Surrogate-model predictions

We ran ML-predicted r²SCAN+rVV10 on R-3m MoB2(10-14) on P6/mmm BaAg5(0001) and found that its work of separation is 2.2 J/m². When Ca3GeO (121) [Imma] covered by CeO2 (110) [Fm-3m] is calculated with ML-predicted r²SCAN+rVV10, the work of separation is 2.23 J/m². We ran ML-predicted r²SCAN+rVV10 on MoS2 (0001) [P63/mmc] covered by YMg (110) [Pm-3m] (remark: this method failed a lab check: work of separation) and found that its work of separation is 1.37 J/m². We ran ML-predicted r²SCAN+rVV10 on YCu5 (0001) [P6/mmm] covered by Ag (111) [Fm-3m] and found that its work of separation is 2.85 J/m². When CuAl (001) [C2/m] covered by Ta2B (001) [I4/mcm] is calculated with ML-predicted r²SCAN+rVV10, the work of separation is 3.91 J/m². When ThOTe (001) [P4/nmm] covered by Lu (0001) [P63/mmc] is calculated with ML-predicted r²SCAN+rVV10 (remark: this method failed a lab check: work of separation), the work of separation is 1.64 J/m². We ran ML-predicted r²SCAN+rVV10 on SrF2 (110) [Fm-3m] covered by PdAs2 (100) [Pa-3] (remark: this method failed a lab check: work of separation) and found that its work of separation is 0.38 J/m². When MoN (11-20) [P63mc] covered by Hf (0001) [P63/mmc] is calculated with ML-predicted r²SCAN+rVV10, the work of separation is 4.79 J/m².